Estimates, from a fitted model

ML-estimated forbidden gap [eV]:
F-43m Cu6AsS5Cl, 1.5
YCl3O9, 7.1
Y2CrSe2I5, 1.4
Ga0.6Sb1.4S0.003, 0.48
Sb2Te2.62S0.38, 0.37
Cd0.3Ca0.7Ga2O4 (cadmium calcium gallium oxide), 4.3
Al0.97Ga0.03As0.56Sb0.44, 1.6
Ag1.99Na0.01Se (silver sodium selenide), 0.32